Estimates, from a fitted model

compound | ML-estimated hardness [GPa]
Ta0.75Nb0.25C = 17
P3Pr (Pm-3m, cubic) = 5.4
SnAsSe (P21/c, monoclinic) = 1.1
Pb0.9Ba0.1F2 = 1.4
Ti0.82Zr0.18 (P63/mmc, hexagonal) = 2.5
Ti0.87Hf0.13C = 28
Dy2Ru2Se7 (Fd-3m, cubic) = 4.1
Ta2Se4O13 = 3.6